Approximate values from a learned model for materials that may not exist (not calculations)

monoclinic NaVO2F2 (space group P2_1, No. 4), F vacancy (Vac_F) by ML-DD-RSH-CAM (remark: further charges may be stable) -> transition level above valence band (+1/0) 2.9 eV
monoclinic HfZrPt2Sn2 (space group Pm, No. 6), Sn vacancy (V_Sn) by ML-DD-RSH-CAM (remark: further charges may be stable) -> transition level above valence band (+1/0) 0.3 eV
MnNBr3 (space group C2/m), S on N's site by ML-HSE (remark: further charges may be stable) -> transition level above valence band (+1/0) 1.0 eV
orthorhombic ZnSn2O5 (space group Cmcm, No. 63), F-on-O substitution (F_O) by ML-r2SCAN with HSE06 band edges (remark: further charges may be stable) -> transition level above valence band (+1/0) 2.7 eV
cubic lithium selenide (space group Fm-3m, No. 225), F-on-Se substitution (F_Se) by ML-HSE (remark: further charges may be stable) -> transition level above valence band (+1/0) 3.1 eV
hexagonal RbNaSeO4 (space group P6_3, No. 173), Sr-on-Rb substitution (Sr_Rb) by ML-DD-RSH-CAM (remark: further charges may be stable) -> transition level above valence band (+1/0) 7.2 eV
orthorhombic Hg2SrSe3 (space group Imm2, No. 44), Hg self-interstitial (Hg_i) by ML-HSE (remark: further charges may be stable) -> transition level above valence band (+1/0) 0.9 eV
Sn2Se3S (space group P-1), interstitial Sn by ML-HSE (remark: further charges may be stable) -> transition level above valence band (+1/0) 1.3 eV
hexagonal InFeO3 (space group P6_3/mmc, No. 194), Si-on-Fe substitution (Si_Fe) by ML-DD-RSH-CAM (remark: further charges may be stable) -> transition level above valence band (+1/0) 3.7 eV
monoclinic gallium tantalate (space group C2/m, No. 12), O vacancy (V_O) by ML-DD-RSH-CAM (remark: further charges may be stable) -> transition level above valence band (+1/0) 4.8 eV
orthorhombic Ca3AlP3 (space group Cmce, No. 64), P self-interstitial (P_i) by ML-HSE (remark: further charges may be stable) -> transition level above valence band (+1/0) 0.8 eV
orthorhombic Mg4CdAg3Sb2P3 (space group P2_12_12_1, No. 19), C-on-Sb substitution (C_Sb) by ML-HSE (remark: further charges may be stable) -> transition level above valence band (+1/0) 0.0 eV
orthorhombic Mg7Be8CoTe16 (space group Pmn2_1, No. 31), Ni-on-Mg substitution (Ni_Mg) by ML-r2SCAN+rVV10 with HSE06 band edges (remark: further charges may be stable) -> transition level above valence band (+1/0) 0.1 eV
In6WO12 (space group R-3), F on O's site by ML-r2SCAN with HSE06 band edges (remark: further charges may be stable) -> transition level above valence band (+1/0) 3.6 eV
tetragonal PZT 20/80 (space group P4, No. 75), Ba-on-O substitution (Ba_O) by ML-r2SCAN with HSE06 band edges (remark: further charges may be stable) -> transition level above valence band (+1/0) 2.7 eV
HoCuS2 (space group Pnma), Mg on Cu's site by ML-r2SCAN with HSE06 band edges (remark: further charges may be stable; 4f levels left out) -> transition level above valence band (+1/0) 2.6 eV
monoclinic LuGa7N8 (space group Cm, No. 8), O-on-N substitution (O_N) by ML-HSE (remark: further charges may be stable) -> transition level above valence band (+1/0) 3.1 eV
monoclinic Ba2Al2O5 (space group C2/m, No. 12), O self-interstitial (O_i) by ML-r2SCAN with HSE06 band edges (remark: further charges may be stable) -> transition level above valence band (+1/0) 0.6 eV
orthorhombic zinc germanate (space group Pbam, No. 55), Ge self-interstitial (Ge_i) by ML-DD-RSH-CAM (remark: further charges may be stable) -> transition level above valence band (+1/0) 4.8 eV
hexagonal barium oxide (space group P6_3/mmc, No. 194), H at an interstitial site (H_i) by ML-HSE (remark: further charges may be stable) -> transition level above valence band (+1/0) 3.0 eV
tetragonal W2S3(PS4)2 (space group I4_1/amd, No. 141), Nb-on-W substitution (Nb_W) by ML-HSE (remark: further charges may be stable) -> transition level above valence band (+1/0) 0.2 eV
orthorhombic Ba5As4 (space group Cmce, No. 64), Se-on-As substitution (Se_As) by ML-r2SCAN+rVV10 with HSE06 band edges (remark: further charges may be stable) -> transition level above valence band (+1/0) 0.8 eV
MoS2 (space group P63/mmc), F on S's site by ML-r2SCAN+rVV10 with HSE06 band edges (remark: further charges may be stable) -> transition level above valence band (+1/0) 0.6 eV
cubic cesium potassium antimonide, Sr-on-Cs substitution (Sr_Cs) by ML-HSE (remark: further charges may be stable) -> transition level above valence band (+1/0) 1.8 eV
orthorhombic CuCoGeS4 (space group Imma, No. 74), Cr-on-Cu substitution (Cr_Cu) by ML-HSE (remark: further charges may be stable) -> transition level above valence band (+1/0) 1.0 eV
RhAs2 (space group P21/c), Se on As's site by ML-HSE (remark: further charges may be stable) -> transition level above valence band (+1/0) 0.6 eV
tetragonal InYN2 (space group I-42d, No. 122), Y self-interstitial (Y_i) by ML-r2SCAN with HSE06 band edges (remark: further charges may be stable) -> transition level above valence band (+1/0) 2.1 eV
ZrGe2O6 (space group C2/c), Nb on Zr's site by ML-DD-RSH-CAM (remark: further charges may be stable) -> transition level above valence band (+1/0) 5.3 eV
tetragonal CdAl2Te4 (space group I-4, No. 82), Hf-on-Al substitution (Hf_Al) by ML-HSE (remark: further charges may be stable) -> transition level above valence band (+1/0) 1.6 eV
tetragonal TiWO4 (space group I4_1/amd, No. 141), W-on-Ti antisite defect (W_Ti) by ML-r2SCAN with HSE06 band edges (remark: further charges may be stable) -> transition level above valence band (+1/0) 1.4 eV
monoclinic K3Al2As3 (space group P2_1/m, No. 11), Co-on-Al substitution (Co_Al) by ML-r2SCAN+rVV10 with HSE06 band edges (remark: further charges may be stable) -> transition level above valence band (+1/0) 0.2 eV
cubic TlP3N4 (space group P-43m, No. 215), N vacancy (V_N) by ML-HSE (remark: further charges may be stable) -> transition level above valence band (+1/0) 2.0 eV